Machine-learning estimates, not calculations

With ML-estimated r2SCAN+rVV10, we obtain for Pd(001) on top of W-terminated WC(0001) (remark: this method has passed no lab check, and failed one on pairs that react) a work of separation of 5.46 J/m². Calculations on trigonal SiO₂(01-11) on a cubic Ca₃BiN(110) substrate with ML-estimated r2SCAN+rVV10 yield a work of separation of 2.15 J/m². With ML-estimated r2SCAN+rVV10, we obtain for trigonal Ti₃O(10-11) on a zinc-blende ZnTe(110) substrate (remark: this method failed a lab check: work of separation) a work of separation of 2.05 J/m². Calculations on tetragonal Mo₃B₂(100) on a MoSi2-type TaNi₂(001) substrate with ML-estimated r2SCAN+rVV10 yield a work of separation of 5.38 J/m². Calculations on Fd-3m HfW2(100) on Pnma PdSi(011) with ML-estimated r2SCAN+rVV10 yield a work of separation of 4.38 J/m². Calculations on hexagonal NbN(10-11) on a cubic La(100) substrate with ML-estimated r2SCAN+rVV10 yield a work of separation of 2.92 J/m². With ML-estimated r2SCAN+rVV10, we obtain for bcc Ta(110) on an orthorhombic Si₂N₂O(010) substrate (remark: this method failed a lab check: work of separation) a work of separation of 2.99 J/m². Calculations on Pm-3m HfRu(110) on P63mc Ru7B3(11-20) with ML-estimated r2SCAN+rVV10 yield a work of separation of 5.19 J/m².